Estimates for ideal, clean interfaces

1. hexagonal Ru(10-10) on top of orthorhombic CaNb2O4(010): ML-estimated r2SCAN+rVV10 (remark: this method failed a lab check: work of separation) interfacial work of separation 1.6 J/m2